# Learned estimates of DFT results for possibly hypothetical materials (not first-principles results)

Q: What does ML-r2SCAN+rVV10 with HSE06 band edges give for BaSiN₂(010) [Cmce] on top of La₂O₃(0001) [P-3m1]?
A: The valence band offset of BaSiN₂ with respect to La₂O₃ is 3.24 eV.

Q: What does ML-r2SCAN+rVV10 with HSE06 band edges give for MoS₂(0001) [R3m] on top of Pb₂ZrTiO₆(100) [I4mm] [perovskite (110)], lattice match 2?
A: The valence band offset of MoS₂ with respect to Pb₂ZrTiO₆ is 0.86 eV.

Q: What does ML-r2SCAN+rVV10 with HSE06 band edges give for C2/c Nb2O5(001) on F-43m ScPtSb(110)?
A: The valence band offset of Nb₂O₅ with respect to ScPtSb is -4.03 eV.

Q: What does ML-r2SCAN+rVV10 with HSE06 band edges give for ThOS(001) [P4/nmm] on top of InNbO₄(010) [P2/c]?
A: The valence band offset of ThOS with respect to InNbO₄ is 1.71 eV.

Task: estimate the ML-r2SCAN+rVV10 with HSE06 band edges result for SrZnF₄(101) [I4₁/a] on top of Na₂PtO₂(001) [Immm].
Answer: valence band offset of SrZnF₄ with respect to Na₂PtO₂ -4.64 eV

Task: estimate the ML-r2SCAN+rVV10 with HSE06 band edges result for GeO₂(01-11) [P3₁21] on top of CsICl₂(12-32) [R-3m].
Answer: valence band offset of GeO₂ with respect to CsICl₂ -2.46 eV

Q: What does ML-r2SCAN+rVV10 with HSE06 band edges give for NaCl(110) [Fm-3m] on top of CaO(100) [Fm-3m]?
A: The valence band offset of NaCl with respect to CaO is -1.88 eV.

Q: What does ML-r2SCAN+rVV10 with HSE06 band edges give for PbClF(001) [P4/nmm] on top of RbErS₂(0001) [R-3m] (remark: 4f levels left out)?
A: The valence band offset of PbClF with respect to RbErS₂ is -4.18 eV.

Task: estimate the ML-r2SCAN+rVV10 with HSE06 band edges result for BaO(100) [Fm-3m] on top of CaTa₄O₁₁(11-20) [P6₃22].
Answer: valence band offset of BaO with respect to CaTa₄O₁₁ 1.27 eV

Task: estimate the ML-r2SCAN+rVV10 with HSE06 band edges result for ZnS(111)B [F-43m] on top of BaTe(100) [Fm-3m].
Answer: valence band offset of ZnS with respect to BaTe -0.74 eV

Task: estimate the ML-r2SCAN+rVV10 with HSE06 band edges result for R-3m MgB9N(0001) on R-3m RbDyO2(10-14) (remark: 4f levels left out).
Answer: valence band offset of MgB₉N with respect to RbDyO₂ 2.39 eV

Q: What does ML-r2SCAN+rVV10 with HSE06 band edges give for ZnSiN₂(010) [Pna2₁] on top of 4H SiC(11-20)?
A: The valence band offset of ZnSiN₂ with respect to SiC is -1.51 eV.

Q: What does ML-r2SCAN+rVV10 with HSE06 band edges give for KI(100) [Fm-3m] on top of MoTe₂(0001) [P6₃/mmc]?
A: The valence band offset of KI with respect to MoTe₂ is -1.02 eV.

Task: estimate the ML-r2SCAN+rVV10 with HSE06 band edges result for I4/mmm Ba2HfS4(110) on Cmce Bi2TeO6(010).
Answer: valence band offset of Ba₂HfS₄ with respect to Bi₂TeO₆ 1.47 eV

Task: estimate the ML-r2SCAN+rVV10 with HSE06 band edges result for SrO(100) [Fm-3m] on top of Ba₃TiS₅(001) [I4/mcm], lattice match 2.
Answer: valence band offset of SrO with respect to Ba₃TiS₅ -1.41 eV

Q: What does ML-r2SCAN+rVV10 with HSE06 band edges give for Bi₂MoO₆(110) [Pca2₁] on top of InSe(0001) [P6₃/mmc]?
A: The valence band offset of Bi₂MoO₆ with respect to InSe is -1.16 eV.

Task: estimate the ML-r2SCAN+rVV10 with HSE06 band edges result for P63mc CdS(10-10) on F-43m SiGe(110).
Answer: valence band offset of CdS with respect to SiGe -1.69 eV

Task: estimate the ML-r2SCAN+rVV10 with HSE06 band edges result for InSe(0001) [P-6m2] on top of CuInS₂(110) [I-42d].
Answer: valence band offset of InSe with respect to CuInS₂ -0.02 eV

Q: What does ML-r2SCAN+rVV10 with HSE06 band edges give for Fm-3m BaF2(111) on Immm K2PtS2(001)?
A: The valence band offset of BaF₂ with respect to K₂PtS₂ is -5.61 eV.

Q: What does ML-r2SCAN+rVV10 with HSE06 band edges give for Fddd Ag2SeO4(001) on P-3m1 SnSe2(0001)?
A: The valence band offset of Ag₂SeO₄ with respect to SnSe₂ is -0.16 eV.

Task: estimate the ML-r2SCAN+rVV10 with HSE06 band edges result for Ag₂O₃(110) [Fdd2] on top of InN(10-10) [P6₃mc].
Answer: valence band offset of Ag₂O₃ with respect to InN -0.52 eV

Q: What does ML-r2SCAN+rVV10 with HSE06 band edges give for RbBr(110) [Fm-3m] on top of OsAl₂(001) [I4/mmm]?
A: The valence band offset of RbBr with respect to OsAl₂ is -3.94 eV.

Task: estimate the ML-r2SCAN+rVV10 with HSE06 band edges result for AgGaS₂(101) [I-42d] on top of MgB₄(001) [Pnma].
Answer: valence band offset of AgGaS₂ with respect to MgB₄ -1.56 eV

Q: What does ML-r2SCAN+rVV10 with HSE06 band edges give for CsAgO(100) [I4/m] on top of SiO₂(001) [P4₁2₁2]?
A: The valence band offset of CsAgO with respect to SiO₂ is 4.18 eV.

Task: estimate the ML-r2SCAN+rVV10 with HSE06 band edges result for Pm-3m K3OI(110) on Fd-3m Gd2Ti2O7(110), fit 2 (remark: 4f levels left out).
Answer: valence band offset of K₃OI with respect to Gd₂Ti₂O₇ 2.66 eV

Q: What does ML-r2SCAN+rVV10 with HSE06 band edges give for AlTaO₄(001) [Pbcn] on top of LaFeO₃(110) [Pnma]?
A: The valence band offset of AlTaO₄ with respect to LaFeO₃ is -1.00 eV.

Task: estimate the ML-r2SCAN+rVV10 with HSE06 band edges result for MgI₂(0001) [P-3m1] on top of ThOTe(001) [P4/nmm].
Answer: valence band offset of MgI₂ with respect to ThOTe -1.38 eV

Task: estimate the ML-r2SCAN+rVV10 with HSE06 band edges result for P4mm PbTiO3(100) on Pca21 ZrO2(110).
Answer: valence band offset of PbTiO₃ with respect to ZrO₂ 1.16 eV

Task: estimate the ML-r2SCAN+rVV10 with HSE06 band edges result for As₂O₅(101) [P2₁2₁2₁] on top of CaMg₂Sb₂(0001) [P-3m1].
Answer: valence band offset of As₂O₅ with respect to CaMg₂Sb₂ -3.53 eV

Q: What does ML-r2SCAN+rVV10 with HSE06 band edges give for R-3m Ba2NF(01-12) on P42/mnm SnO2(101)?
A: The valence band offset of Ba₂NF with respect to SnO₂ is 2.79 eV.

Q: What does ML-r2SCAN+rVV10 with HSE06 band edges give for F-43m BP(111)B on R3m MoS2(0001)?
A: The valence band offset of BP with respect to MoS₂ is -0.04 eV.

Task: estimate the ML-r2SCAN+rVV10 with HSE06 band edges result for ScPtSb(100) [F-43m] on top of CuInS₂(101) [I-42d].
Answer: valence band offset of ScPtSb with respect to CuInS₂ 1.02 eV